Surrogate-model predictions

## α-quartz SiO2, first-neighbour pair formed by Zn substituting for Si and Hf on the Si sublattice
ML-HSE06 results
energy lowering upon pairing, Hf_Si(0) + Zn_Si(-1) → Hf_Si–Zn_Si(-1): 0.42 eV

## tetragonal ZrO2, interstitial Fe in charge state 0
surrogate r2SCAN results
migration barrier: 1.6 eV

## 4H-SiC, nearest-neighbor pair of a Cr_i interstitial and chlorine replacing a carbon atom
ML-estimated HSE06 results
binding energy (positive if they attract) (Fermi level at mid-gap): 0.21 eV

## α-quartz GeO2, complex of a Cd atom occupying a Ge site and Y replacing a Ge atom
surrogate HSE06 results
remark: shallow levels aren't counted
-2/-3 ionization level above the VBM: 3.9 eV

## θ-Al2O3 (C2/m), Nb on Al's site next to a vacancy of O
surrogate HSE06 results
association energy for Nb_Al(-1) + v_O(-1) → Nb_Al–v_O(-2): 1.5 eV

## Cu2O (Pn-3m), vanadium migration by the interstitial mechanism, cuprite, charge +1
estimated DFT (r2SCAN) results
migration barrier: 0.79 eV

## wurtzite AlN, B_Al-O_i pair
ML-HSE06 results
remark: shallow levels aren't counted
transition level above valence band (+2/+1): 0.3 eV

## zinc-blende ZnTe, Mn_i defect in the first coordination shell of the F_i defect
ML-HSE06 results
remark: shallow levels aren't counted
0/-1 thermodynamic level (from VBM): 1.89 eV

## wurtzite GaN (P63mc), interstitial H atom as a nearest neighbour of the W-on-Ga substitution
ML-HSE06 results
remark: shallow levels aren't counted
(+1/0) level measured from the valence band maximum: 2.65 eV

## zinc-blende GaAs (F-43m), 1NN complex of Al at a site normally held by Ga with an extra O atom between lattice sites
surrogate HSE06 results
fixed-charge binding energy (q = 0): 0.31 eV

## Si2N2O (Cmc21), 0 state of mobile interstitial Cr, orthorhombic
ML-estimated r2SCAN results
migration enthalpy: 0.42 eV

## zinc-blende BAs, Cl atom occupying an As site paired with I at an As site
ML-HSE06 results
binding energy (positive if they attract) (Cl_As(+1) + I_As(+2) → Cl_As–I_As(+3)): -0.59 eV

## monoclinic HfO2 (P21/c), Te_O substitution next to an extra, interstitial Fe atom
ML-HSE06 results
binding energy (positive if they attract) (Te_O(0) + Fe_i(+1) → Te_O–Fe_i(+1)): 0.54 eV

## ZnSe, S_Se bound to a nearest-neighbour Se vacancy in charge state +2, zinc-blende
estimated r2SCAN results
migration barrier: 1.51 eV

## bulk 2H-WSe2, single S atom replacing Se with an extra Fe atom between lattice sites as its nearest neighbour
estimated HSE06 results
binding energy (positive if they attract) (Fermi level at the valence band's top): 0.01 eV

## diamond, Be on the C site next to a Cl atom at an interstitial site
surrogate HSE06 results
binding energy (attraction positive) for Be_C(-1) + Cl_i(+1) → Be_C–Cl_i(0): 4.21 eV